## Cs2KInP2N (space group C2, #5)
ML-r2SCAN+rVV10 results
hole effective mass m_h*: 1.59 m_e

## LiCrGeO4 (space group P4322, #95)
ML-r2SCAN+U results
hole effective mass m_h*: 10.6 m_e